{"formula": "non-crystalline Si₀.₇₃Al₀.₁₅Ca₀.₁₂OxNy (N/(N+O) = 0.28)", "xc": "ML-r²SCAN+rVV10", "remark": "a learned potential made the glass", "density [g/cm3]": 2.69}
{"formula": "a-B₁₅Fe₁₁Ni₇₄", "xc": "ML-r²SCAN", "remark": "a learned potential made the glass", "density [g/cm3]": 8.44}
{"formula": "non-crystalline Se₃₄Si₁₀Te₅₆", "xc": "ML-r²SCAN+rVV10", "remark": "a learned potential made the glass", "density [g/cm3]": 4.93}
{"formula": "non-crystalline ZrO₂-Nb₂O₅-BaO (25.4 mol% BaO and 15.6 mol% Nb₂O₅, balance ZrO₂)", "xc": "ML-r²SCAN+rVV10", "remark": "a learned potential made the glass", "density [g/cm3]": 5.17}
{"formula": "non-crystalline Al₂O₃-La₂O₃-HfO₂ (27.8 mol% La₂O₃ and 14.8 mol% HfO₂, balance Al₂O₃)", "xc": "ML-r²SCAN+rVV10", "remark": "a learned potential made the glass", "density [g/cm3]": 4.87}
{"formula": "non-crystalline Al₂O₃-Ta₂O₅-ZrO₂ (33.9 mol% Ta₂O₅ and 26.1 mol% ZrO₂, balance Al₂O₃)", "xc": "ML-r²SCAN+rVV10", "remark": "a learned potential made the glass", "density [g/cm3]": 5.82}
{"formula": "amorphous In46Y35Zr19 oxynitride with 71% N", "xc": "ML-r²SCAN+rVV10", "remark": "a learned potential made the glass", "density [g/cm3]": 5.90}
{"formula": "amorphous Al88Ta12 oxide", "xc": "ML-r²SCAN+rVV10", "remark": "a learned potential made the glass", "density [g/cm3]": 4.10}
{"formula": "amorphous Zn39Ni37Y24 oxynitride with 25% N", "xc": "ML-r²SCAN+rVV10", "remark": "a learned potential made the glass", "density [g/cm3]": 5.49}
{"formula": "non-crystalline Al₀.₈₅La₀.₁₅OxNy (N/(N+O) = 0.15)", "xc": "ML-r²SCAN+rVV10", "remark": "a learned potential made the glass", "density [g/cm3]": 3.78}
{"formula": "amorphous Ni51Si32Zr17", "xc": "ML-r²SCAN", "remark": "a learned potential made the glass", "density [g/cm3]": 6.94}
{"formula": "non-crystalline Ta₂O₅-BaO-Ga₂O₃-GeO₂ (30.2 mol% Ta₂O₅, 17.3 mol% GeO₂ and 13.7 mol% Ga₂O₃, balance BaO)", "xc": "ML-r²SCAN+rVV10", "remark": "a learned potential made the glass", "density [g/cm3]": 6.33}
{"formula": "non-crystalline Ga₂O₃-La₂O₃-SnO₂-ZrO₂ (35.1 mol% La₂O₃, 19.3 mol% SnO₂ and 5.3 mol% ZrO₂, balance Ga₂O₃)", "xc": "ML-r²SCAN+rVV10", "remark": "a learned potential made the glass", "density [g/cm3]": 5.83}
{"formula": "non-crystalline SnO₂-ZnO-In₂O₃-WO₃ (24.4 mol% ZnO, 17.8 mol% WO₃ and 11.1 mol% In₂O₃, balance SnO₂)", "xc": "ML-r²SCAN+rVV10", "remark": "a learned potential made the glass", "density [g/cm3]": 6.60}
{"formula": "non-crystalline Li₂O-HfO₂-Ta₂O₅ (41 mol% Li₂O and 8.2 mol% Ta₂O₅, balance HfO₂)", "xc": "ML-r²SCAN+rVV10", "remark": "a learned potential made the glass", "density [g/cm3]": 6.60}
{"formula": "a-B₃Bi₄₀Co₅₇", "xc": "ML-r²SCAN", "remark": "a learned potential made the glass", "density [g/cm3]": 9.83}